ML-r2SCAN+rVV10 with HSE06 band edges predicts that Cu(111) on Na2O(111) (antifluorite structure) has a Schottky barrier Φn of 2.56 eV.
ML-r2SCAN+rVV10 with HSE06 band edges predicts that Ag(111)/Mg2SiO4(100) has a Schottky barrier Φn of 3.73 eV.
ML-r2SCAN+rVV10 with HSE06 band edges predicts that In(101)/rutile-type GeO2(101) has a Schottky barrier Φn of 0.54 eV.
ML-r2SCAN+rVV10 with HSE06 band edges gives Ga(010)/AlF3(01−12) a Schottky barrier Φn of 2.35 eV.
ML-r2SCAN+rVV10 with HSE06 band edges predicts that Ga(010)/CaF2(111) has a Schottky barrier Φn of 3.90 eV.
ML-r2SCAN+rVV10 with HSE06 band edges predicts that Cd(0001)/BeO(11−20) has a Schottky barrier Φn of 4.54 eV.
ML-r2SCAN+rVV10 with HSE06 band edges gives Sc(0001) on ZrSiO4(100) (zircon structure) a Schottky barrier Φn of 1.35 eV.
ML-r2SCAN+rVV10 with HSE06 band edges gives Ag(111) on InTaO4(−111) (wolframite structure) a Schottky barrier Φn of 2.15 eV.
ML-r2SCAN+rVV10 with HSE06 band edges gives Ta(110) on MgO(001) (rock salt structure) a Schottky barrier Φn of 2.67 eV.
ML-r2SCAN+rVV10 with HSE06 band edges gives Pd(001) on BiOCl(001) (matlockite structure) a Schottky barrier Φn of 0.13 eV.
ML-r2SCAN+rVV10 with HSE06 band edges gives AgMg(110)/NaTaO3(010) a Schottky barrier Φn of 0.15 eV.
ML-r2SCAN+rVV10 with HSE06 band edges predicts that Sn(100) on BaSO4(001) (baryte structure) has a Schottky barrier Φn of 4.18 eV.
ML-r2SCAN+rVV10 with HSE06 band edges predicts that Bi(0001)/MgTiO3(10−14) has a Schottky barrier Φn of 1.21 eV.
ML-r2SCAN+rVV10 with HSE06 band edges predicts that Os(0001)/LaPO4(001) has a Schottky barrier Φn of 3.53 eV.
ML-r2SCAN+rVV10 with HSE06 band edges predicts that Mg(0001)/ZnWO4(010) has a Schottky barrier Φn of 0.29 eV.
ML-r2SCAN+rVV10 with HSE06 band edges predicts that Pb(111)/Sc2Si2O7(110) has a Schottky barrier Φn of 1.74 eV.
ML-r2SCAN+rVV10 with HSE06 band edges gives TiN(001)/CuAlO2(01−12) a Schottky barrier Φn of 0.95 eV.
ML-r2SCAN+rVV10 with HSE06 band edges gives Ga(010)/SrF2(111) a Schottky barrier Φn of 3.47 eV.
ML-r2SCAN+rVV10 with HSE06 band edges predicts that Co(0001)/Ca-terminated CaZrO3(010) has a Schottky barrier Φn of 1.93 eV.
ML-r2SCAN+rVV10 with HSE06 band edges gives Ru(0001)/B2O3(01−11) a Schottky barrier Φn of 3.37 eV.
ML-r2SCAN+rVV10 with HSE06 band edges predicts that Ir(111)/BaO-terminated BaZrO3(001) has a Schottky barrier Φn of 2.52 eV.
ML-r2SCAN+rVV10 with HSE06 band edges predicts that CuZn(110)/SrF2(111) has a Schottky barrier Φn of 3.59 eV.
ML-r2SCAN+rVV10 with HSE06 band edges predicts that Al3Sc(111)/LiYF4(101) has a Schottky barrier Φn of 3.40 eV.
ML-r2SCAN+rVV10 with HSE06 band edges predicts that Cr(110) on CdF2(111) (fluorite structure) has a Schottky barrier Φn of 0.17 eV.